# A fitted model's guesses for materials that may not exist (not first-principles results)

Crystal, Symmetry, Method, Predicted E_g [eV]
HNaAgF₄, Cmcm, ML-HSE06, 0.6
Ga₄SrO₇, Pmn2₁, ML-HSE06, 4.5
RbLiBe2I4Cl2, P21212, ML-GW (G0W0@r2SCAN), 6.7
In₁₄H₁₆Se₂O₆Zn, P1̄, ML-HSE06, 1.8
SnLu₂Te₃S, P4₁2₁2, ML-HSE06, 1.2
TlLi₅O₄, P4₂/nmc, ML-HSE06, 3.2
MgPbTi3, Pnma, ML-HSE06, 0.0
In₃Sc₃N₂O₂F₂₀, P1, ML-DD-RSH-CAM with spin-orbit coupling, 8.7
BeNa₂Rb₂P₂, C2/m, ML-HSE06, 2.0
Zn4Te3O, P-43m, ML-HSE06, 0.6
MnCoS6, C2/m, ML-HSE06, 0.0
CuAgF₃, P2₁/m, ML-HSE06, 3.4
C₁₈H₁₇ClFPOS, P2₁, ML-HSE06, 4.2
NpCsI₆, R3̄m, ML-HSE06, 0.4
In₁₅La₅Na₂I₃₂, R3, ML-HSE06+D3, 2.7
Ga₃ScHf₂K₂P₂O₁₆, P1, ML-HSE06, 5.9